Surrogate-model predictions

ML-estimated r²SCAN+rVV10 predicts that the P6$_3$/mmc Ru(10$\bar{1}$1)/Fm$\bar{3}$m Rb$_2$O(110) interface (remark: this method failed a lab check: work of separation) has an interface separation energy of 1.57 J m⁻².

ML-estimated r²SCAN+rVV10 predicts that Ta(110)/Ta$_2$Si(101) (CuAl2 type) (remark: this method has passed no lab check, and failed one on pairs that react) has a work of interfacial separation per unit area of 4.43 J m⁻².

ML-estimated r²SCAN+rVV10 predicts that Fm-3m HfN(100) on I-42d MgGeP2(110) (remark: this method failed a lab check: work of separation) has an interface separation energy of 1.76 J m⁻².

ML-estimated r²SCAN+rVV10 predicts that the Pm$\bar{3}$m ScRh$_3$(100)/P6$_3$/mcm Hf$_5$Si$_3$(10$\bar{1}$0) interface has an interface separation energy of 5.82 J m⁻².

ML-estimated r²SCAN+rVV10 predicts that the P2$_1$2$_1$2$_1$ Ag$_2$GeO$_3$(001)/Pn$\bar{3}$m Ag$_2$O(100) interface has an interface separation energy of 1.59 J m⁻².

ML-estimated r²SCAN+rVV10 gives monoclinic NbTe2(10-1) on top of rhombohedral BaSnF6(01-12) (remark: this method failed a lab check: work of separation) an interface separation energy of 0.25 J m⁻².

ML-estimated r²SCAN+rVV10 predicts that Ir(111)/NbO(110) (niobium monoxide type) (remark: this method has passed no lab check, and failed one on pairs that react) has a work of interfacial separation per unit area of 3.74 J m⁻².

ML-estimated r²SCAN+rVV10 predicts that the Cmcm SrSn(010)/P6/mmm MgB$_2$(10$\bar{1}$1) interface has an interface separation energy of 1 J m⁻².

ML-estimated r²SCAN+rVV10 predicts that the I$\bar{4}$2m Cu$_2$CdGeSe$_4$(001)/I$\bar{4}$2d ZnSnP$_2$(100) interface has an interface separation energy of 0.42 J m⁻².

ML-estimated r²SCAN+rVV10 predicts that Cmcm HfSi2(010) on F-43m ZnSe(100) (remark: this method failed a lab check: work of separation) has an interface separation energy of 1.69 J m⁻².

ML-estimated r²SCAN+rVV10 predicts that the I4/mcm Ta$_5$Ge$_3$(110)/Pm$\bar{3}$n V$_3$Si(100) interface has an interface separation energy of 4.45 J m⁻².

ML-estimated r²SCAN+rVV10 predicts that Pt(001)/HfSiO$_4$(101) (zircon type) (remark: this method failed a lab check: a work of adhesion's change between two substrates) has a work of interfacial separation per unit area of 1.49 J m⁻².

ML-estimated r²SCAN+rVV10 predicts that Ce(001)/OsO$_2$(101) (rutile type) (remark: this method has passed no lab check, and failed one on pairs that react) has a work of interfacial separation per unit area of 4.98 J m⁻².

ML-estimated r²SCAN+rVV10 predicts that the Pm$\bar{3}$m ZrIr$_3$(100)/Cmcm ZrSi$_2$(010) interface has an interface separation energy of 5.83 J m⁻².

ML-estimated r²SCAN+rVV10 gives Pnma TlAgTe(001) on Pbcn AlTaO4(010) an interface separation energy of 0.65 J m⁻².

ML-estimated r²SCAN+rVV10 gives the I4/mmm Y$_2$BiO$_2$(001)/Cmcm NiB(111) interface an interface separation energy of 2.82 J m⁻².

ML-estimated r²SCAN+rVV10 predicts that the Fd$\bar{3}$m Bi$_2$Ir$_2$O$_7$(110)/R32 Ni$_3$S$_2$(10$\bar{1}$1) interface has an interface separation energy of 1.57 J m⁻².

ML-estimated r²SCAN+rVV10 gives the Fm$\bar{3}$m ThP(100)/F$\bar{4}$3m AlP(110) interface (remark: this method failed a lab check: work of separation) an interface separation energy of 0.96 J m⁻².

ML-estimated r²SCAN+rVV10 gives the C2/m NbTe$_2$(20$\bar{1}$)/I4$_1$/amd ScPO$_4$(110) interface (remark: this method failed a lab check: work of separation) an interface separation energy of 0.22 J m⁻².

ML-estimated r²SCAN+rVV10 predicts that Cmcm HfSi2(010) on Cmcm YGe(001) has an interface separation energy of 2.25 J m⁻².

ML-estimated r²SCAN+rVV10 gives P63/mmc AuSn(0001) on Pm-3m MgPd(100) an interface separation energy of 2.62 J m⁻².

ML-estimated r²SCAN+rVV10 predicts that the Pm$\bar{3}$m CuAu$_3$(100)/Pnma BaH$_2$(001) interface (remark: this method failed a lab check: work of separation) has an interface separation energy of 1.51 J m⁻².

ML-estimated r²SCAN+rVV10 gives the Pm$\bar{3}$m PrCd(111)/Pm$\bar{3}$m YMg(111) interface an interface separation energy of 2.41 J m⁻².

ML-estimated r²SCAN+rVV10 predicts that Pm-3m TmIn3(111) on P63/mmc Lu(0001) has an interface separation energy of 2.41 J m⁻².